A fitted model's guesses for possibly hypothetical materials

* monoclinic Ba₄Ca₁₂GaGe₃Ru₄ in C2/c, No. 15: ML-r²SCAN formation energy -0.25 eV per atom